According to ML-r2SCAN+rVV10, Pm-3m AuZn(111) on P63/mmc Hf(10-10) (remark: this method failed a lab check) has a work of separation of 3.84 J/m².
According to ML-r2SCAN+rVV10, the monoclinic gallium(III) selenide (010)/tetragonal copper zinc germanium selenide (001) interface (remark: this method failed a lab check) has a work of separation of 0.59 J/m².
According to ML-r2SCAN+rVV10, Pm-3m RuAl(110) on P21 HfZrO4(001) [ferroelectric hafnia (100)] (remark: this method failed a lab check) has a work of separation of 1.87 J/m².
At the ML-r2SCAN+rVV10 level, the trigonal calcium iodide (0001)/strontium nitride hydride (0001) (R-3m) interface, coincidence cell 2 (remark: this method failed a lab check) shows a work of separation of 0.19 J/m².
According to ML-r2SCAN+rVV10, the body-centered cubic sodium (110)/cubic LaRh₂ (111) interface (remark: this method failed a lab check) has a work of separation of 1.19 J/m².
According to ML-r2SCAN+rVV10, the orthorhombic KAs (010)/monoclinic hafnium oxide (11-1) interface (remark: this method failed a lab check) has a work of separation of 0.46 J/m².
At the ML-r2SCAN+rVV10 level, I4/mmm Sr3Ti2O7(001) on I4/mmm Bi2O2Se(103) (remark: this method failed a lab check) shows a work of separation of 0.86 J/m².
According to ML-r2SCAN+rVV10, C2/c Pd5B2(100) on C2/m NbAs2(001), fit 2 (remark: this method failed a lab check) has a work of separation of 3.13 J/m².
According to ML-r2SCAN+rVV10, P4bm Ba2TiSi2O8(100) on Pca21 ZrO2(110) (remark: this method failed a lab check) has a work of separation of 1.60 J/m².
According to ML-r2SCAN+rVV10, the rhombohedral KDyS₂ (0001)/tetragonal dizirconium silicide (001) interface (remark: this method failed a lab check) has a work of separation of 0.32 J/m².
At the ML-r2SCAN+rVV10 level, P-3m1 MgI2(0001) on F-43m BeSe(111)A, fit 2 (remark: this method failed a lab check) shows a work of separation of 0.26 J/m².
According to ML-r2SCAN+rVV10, the cubic yttrium monoselenide (100)/cubic barium sulfide (100) interface, coincidence cell 2 (remark: this method failed a lab check) has a work of separation of 0.53 J/m².
At the ML-r2SCAN+rVV10 level, the α-Li₂O (111)/cubic rubidium hexachlorostannate (111) interface (remark: this method failed a lab check) shows a work of separation of 0.25 J/m².
According to ML-r2SCAN+rVV10, the cubic silver chloride (110)/orthorhombic BaSiN₂ (010) interface (remark: this method failed a lab check) has a work of separation of 0.89 J/m².
At the ML-r2SCAN+rVV10 level, the olivine-type beryllium aluminate (101)/tetragonal copper zinc germanium sulfide (001) interface (remark: this method failed a lab check) shows a work of separation of 0.91 J/m².
At the ML-r2SCAN+rVV10 level, I41md TaAs(101) on P31c Si3N4(10-10) (remark: this method failed a lab check) shows a work of separation of 2.19 J/m².
At the ML-r2SCAN+rVV10 level, the m-LaVO₄ (010)/tetragonal InPS₄ (100) interface (remark: this method failed a lab check) shows a work of separation of 0.39 J/m².
According to ML-r2SCAN+rVV10, the cubic rhodium silicide (110)/trigonal tin disulfide (0001) interface, coincidence cell 2 (remark: this method failed a lab check) has a work of separation of 0.70 J/m².
According to ML-r2SCAN+rVV10, Pca21 HfO2(210) on F-43m GaSb(110) (remark: this method failed a lab check) has a work of separation of 0.74 J/m².
According to ML-r2SCAN+rVV10, the hexagonal aluminum nitride (10-10)/hexagonal tungsten diselenide (0001) interface (remark: this method failed a lab check) has a work of separation of 0.46 J/m².
At the ML-r2SCAN+rVV10 level, Fm-3m BaF2(110) on F-43m YPtSb(110) (remark: this method failed a lab check) shows a work of separation of 0.85 J/m².
At the ML-r2SCAN+rVV10 level, P6/mmm YSi2(10-11) on P21/c As2Se3(010) (remark: this method failed a lab check) shows a work of separation of 0.52 J/m².
According to ML-r2SCAN+rVV10, P21/c TlAsS2(001) on P42/nmc HfO2(001) (remark: this method failed a lab check) has a work of separation of 0.43 J/m².
At the ML-r2SCAN+rVV10 level, F-43m AlP(110) on Pbcn BiVO4(010) (remark: this method failed a lab check) shows a work of separation of 1.07 J/m².